Estimated by a model fitted to DFT

At the ML-predicted r²SCAN+rVV10 level, Al3Sc(111) on TaN-ended TaN(10−11) (tungsten carbide structure) (remark: this method has passed no lab check, and failed one on pairs that react) shows a work of interfacial separation per unit area of 3.04 J/m2.

According to ML-predicted r²SCAN+rVV10, HfH$_2$(112)/YPtSb(110) (remark: this method failed a lab check: work of separation) has an interface separation energy of 2.57 J/m2.